Learned estimates of DFT results (not calculations).

TiCr2Si6 (#180), (10-11) facet / ML-DFT-r2SCAN / vacuum work function 4.60 eV
Bi5Sn2O12 (#54), (1 0 1) facet / ML-DFT-r2SCAN / vacuum work function 5.13 eV